Estimates for ideal, clean interfaces

orthorhombic zirconium pentatelluride (010)/hexagonal lead iodide (0001) by estimated r2SCAN+rVV10 (remark: this method failed a lab check: work of separation) → ideal work of separation (W_sep) 0.2 J/m²
iron (110)/SnO2-terminated barium stannate (001) by estimated r2SCAN+rVV10 (remark: this method failed a lab check: a work of adhesion's change between two substrates) → separation work 2.4 J/m²
rhodium (001)/beryllium aluminate (101) by estimated r2SCAN+rVV10 (remark: this method failed a lab check: a work of adhesion's change between two substrates) → separation work 1.9 J/m²
orthorhombic copper germanide (100)/tetragonal zinc fluoride (100) by estimated r2SCAN+rVV10 (remark: this method failed a lab check: work of separation) → ideal work of separation (W_sep) 0.6 J/m²
I4/mmm Mn3Ga(001) on Pbam Bi2Al4O9(010) by estimated r2SCAN+rVV10 (remark: this method failed a lab check: work of separation) → ideal work of separation (W_sep) 1.6 J/m²
orthorhombic BiTi₈O₇ (010)/bct indium (110) by estimated r2SCAN+rVV10 → ideal work of separation (W_sep) 1 J/m²
P6222 NbGe2(10-10) on I4/m Nb5Se4(110) by estimated r2SCAN+rVV10 → ideal work of separation (W_sep) 1.7 J/m²
hexagonal aluminum diboride (101̄1)/cubic MgRh₂O₄ (110) by estimated r2SCAN+rVV10 (remark: this method failed a lab check: work of separation) → ideal work of separation (W_sep) 4.1 J/m²
FeSi-type PdGa (100)/cubic V₃Ge (100) by estimated r2SCAN+rVV10 → ideal work of separation (W_sep) 3.8 J/m²
face-centered cubic lead (110)/tetragonal Nb₃Si (100) by estimated r2SCAN+rVV10 → ideal work of separation (W_sep) 2.3 J/m²
hexagonal magnesium diboride (101̄1)/cubic V₃Sb (110) by estimated r2SCAN+rVV10 → ideal work of separation (W_sep) 4.4 J/m²
WC-type zirconium monotelluride (101̄0)/tetragonal AgIn₅Se₈ (001) by estimated r2SCAN+rVV10 (remark: this method failed a lab check: work of separation) → ideal work of separation (W_sep) 0.3 J/m²
tetragonal Nb₅Te₄ (100)/hexagonal scandium diboride (112̄0) by estimated r2SCAN+rVV10 → ideal work of separation (W_sep) 1 J/m²
hafnium oxide (001) (Pbca)/cubic strontium selenide (100) by estimated r2SCAN+rVV10 → ideal work of separation (W_sep) 0.9 J/m²
Fm-3m TiN(100) on I4/mmm Sr4P2O(001) by estimated r2SCAN+rVV10 (remark: this method failed a lab check: work of separation) → ideal work of separation (W_sep) 0.7 J/m²
Fd-3m LaPt2(111) on Pm-3m VRh3(110) by estimated r2SCAN+rVV10 → ideal work of separation (W_sep) 3.7 J/m²